Approximate values: calculated results with some random noise added.

In the case of the S–Sr complex (S_O–Sr_Hf) in monoclinic hafnia (No. 14), the E_CBM - E(+2/0) from approximate HSE is about 3.7 eV.
In approximate r²SCAN, the segregation energy per defect associated with a Σ5(100) twist grain boundary in Ir with substitutional Cl at the expanded site is about -1.71 eV.
According to approximate r2SCAN+rVV10 with HSE06 band edges, the hole barrier height for the Bi₄Se₃(0001)/SrCaSn(001) interface (remark: this method failed a lab check: a barrier's change between two metals on one substrate) equals -0.55 eV.
With approximate HSE, the energy to transfer the dopant from the GaN interior to the interface for scandium substituted for gallium or indium at the interface between In₀.₂₅Ga₀.₇₅N and the GaN(0001) substrate (2.85·10¹⁴ at./cm²) (remark: a nearly equal site gives another shift) is -0.1 eV.
Property: E(-1/-3) - E_VBM; system: the Ca–F complex (Ca_Zr–Fᵢ) in m-zirconium dioxide (remark: Ca_Zr–F_i(-1) can rearrange into a lower defect; the host may rearrange around Ca_Zr–F_i(-1); Ca_Zr–F_i can rearrange into a lower defect); approximate PBE0 value: about 2.6 eV.
With approximate r²SCAN, the max. ETS over solute jumps for vacancy-assisted diffusion of substitutional Sc on Ge sites in rutile germania (No. 136, -5 charge state) (remark: The guest and the vacancy have formal charges of one sign, so they may repel, and be kept together only by the definition) is 3.0 eV.
Approximate HSE puts the pairing energy for neutral pair from neutral constituents (isolated defects minus complex) for Mg on Ga's site next to a vacancy of N in wurtzite GaN (P63mc) at about 4.01 eV.
As for Zr interstitial migration in zircon-type hafnium orthosilicate (No. 141, +4 charge state), the barrier to migration in the [0 0 1] direction with approximate r²SCAN comes out at 1.2 eV.
The entry for a bilayer with WSeS on top of WS₂ records the approximate r2SCAN+rVV10 with HSE06 band edges conduction band offset ΔEc (positive if lower in WS₂) as -0.3 eV.
